According to ML-DFT-r2SCAN, BaCdOTe [P63mc] has a mean electron mass of 0.204 m_e.
According to ML-r2SCAN+U+rVV10, KIn$_2$TiCl$_6$ [Cmc2$_1$, no. 36] has a mean electron mass of 10.5 m_e.
According to ML-DFT-r2SCAN, Sr$_2$AuTaO$_6$ [P2$_1$/m, no. 11] has a mean electron mass of 0.96 m_e.
According to ML-DFT-r2SCAN, SrSe$_2$O$_6$ [C2, no. 5] has a mean electron mass of 2.09 m_e.
At the ML-DFT-r2SCAN level, MgGa$_3$RhAu$_6$O$_{12}$ [Cc, no. 9] shows a mean electron mass of 1.37 m_e.
At the ML-DFT-r2SCAN level, Cu17Cd7O24 [Pmm2] shows a mean electron mass of 2.05 m_e.
According to ML-DFT-r2SCAN, MgInCrS$_4$ [Imma, no. 74] has a mean electron mass of 0.96 m_e.
According to ML-r2SCAN+U, Ba4Cr3FeF19 [C2/c] has a mean electron mass of 42 m_e.